Estimated by a model fitted to DFT

surrogate HSE06 predicts that Lu on Hf's site next to Sn on Hf's site in monoclinic HfO2 has a charge-neutral pair binding energy of 0.15 eV.